Estimates from a network trained on simulations for known or invented materials.

| crystal | functional | remark | valence offset (film less substrate) [eV] |
|---|---|---|---|
| R-3c PrAlO3(11-20) on F-43m CdS(110) | ML-r²SCAN+rVV10 with HSE06 band edges | 4f levels left out | -1.43 |
| tin monoxide (001)/germanium (100) stack | ML-r²SCAN+rVV10 with HSE06 band edges | - | -0.31 |
| tin diselenide (0001)/iron(II) fluoride (101) stack | ML-r²SCAN+rVV10 with HSE06 band edges | - | 0.15 |
| strontium tungstate (001)/Ta3I7 (001) stack | ML-r²SCAN+rVV10 with HSE06 band edges | - | -2.39 |
| aluminum niobate (20-1)/cubic strontium zirconate (100) stack | ML-r²SCAN+rVV10 with HSE06 band edges | - | -0.39 |
| Fm-3m Rb2O(111) on P2/c InNbO4(110) | ML-r²SCAN+rVV10 with HSE06 band edges | - | 3.53 |
| potassium peroxide (010)/tin dioxide (110) stack | ML-r²SCAN+rVV10 with HSE06 band edges | - | 2.46 |
| ScPdSb (110)/tellurium (10-10) stack | ML-r²SCAN+rVV10 with HSE06 band edges | - | 0.28 |
| arsenic triselenide (010)/actinium bromide (11-20) stack | ML-r²SCAN+rVV10 with HSE06 band edges | - | 2.01 |
| lithium iodide (100)/titanium dioxide (112) (I41/amd) stack | ML-r²SCAN+rVV10 with HSE06 band edges | - | 2.39 |
| lithium selenide (110)/barium oxide (100) stack | ML-r²SCAN+rVV10 with HSE06 band edges | - | 0.36 |
| magnesium stannide (110)/cubic strontium zirconate (100) stack | ML-r²SCAN+rVV10 with HSE06 band edges | - | 4.30 |
| I4/mmm Ba2SnO4(001) on R-3c Al2O3(01-12) | ML-r²SCAN+rVV10 with HSE06 band edges | - | 0.08 |
| RbTmO2 (10-14)/niobium pentoxide (100) stack | ML-r²SCAN+rVV10 with HSE06 band edges | 4f levels left out | 0.99 |
| Pna21 ZnSiN2(010) on P63mc AlN(11-20) | ML-r²SCAN+rVV10 with HSE06 band edges | - | 0.26 |
| cubic germanium telluride (100)/nickel tungstate (120) stack | ML-r²SCAN+rVV10 with HSE06 band edges | - | 3.27 |
| cesium azide (100)/Al5C3N (0001) stack | ML-r²SCAN+rVV10 with HSE06 band edges | - | -2.36 |
| lanthanum oxyselenide (0001)/Ba2HfS4 (001) stack | ML-r²SCAN+rVV10 with HSE06 band edges | - | 0.30 |
| cubic gallium nitride (110)/boron subarsenide (10-11) stack | ML-r²SCAN+rVV10 with HSE06 band edges | - | -0.60 |
| beryllium sulfide (110)/LiAlSi (110) stack | ML-r²SCAN+rVV10 with HSE06 band edges | - | -2.53 |
| silicon carbide (110) (F-43m)/uranyl fluoride (0001) stack | ML-r²SCAN+rVV10 with HSE06 band edges | - | 2.32 |
| Fm-3m Li2Se(110) on Pa-3 RuSe2(100), fit 2 | ML-r²SCAN+rVV10 with HSE06 band edges | - | -0.67 |
| I4/mmm SrO2(001) on F-43m CdSe(110) | ML-r²SCAN+rVV10 with HSE06 band edges | - | -0.30 |
| R-3m SrCN2(01-12) on Pnma LaAsTe(100) | ML-r²SCAN+rVV10 with HSE06 band edges | - | -2.60 |
| magnesium fluoride (100)/Ca4P2O (110) stack | ML-r²SCAN+rVV10 with HSE06 band edges | - | -7.00 |
| sodium telluride (110)/Lu2WO6 (100) stack | ML-r²SCAN+rVV10 with HSE06 band edges | - | 2.77 |
| platinum diphosphide (100)/SrGeTeO6 (11-20) stack | ML-r²SCAN+rVV10 with HSE06 band edges | - | 3.16 |
| P-3m1 BaMg2As2(10-11) on P-3m1 ZrS2(0001) | ML-r²SCAN+rVV10 with HSE06 band edges | - | 1.28 |
| Ba2ZnSb2 (110)/Ca3BiN (110) stack | ML-r²SCAN+rVV10 with HSE06 band edges | - | -0.36 |
| magnesium titanate (0001)/Sr4As2O (001) stack | ML-r²SCAN+rVV10 with HSE06 band edges | - | -4.05 |
| Fm-3m KCl(100) on F-43m CdSe(110) | ML-r²SCAN+rVV10 with HSE06 band edges | - | -2.21 |
| tin dioxide (100)/tin telluride (110) stack | ML-r²SCAN+rVV10 with HSE06 band edges | - | -3.64 |